In(101) deposited on Y₂O₃(110); ML-r2SCAN+rVV10; interfacial distance 2.5 Å
Al(111) on Sr-ended SrHfO3(101) (orthorhombic perovskite structure); ML-r2SCAN+rVV10; interfacial distance 2.6 Å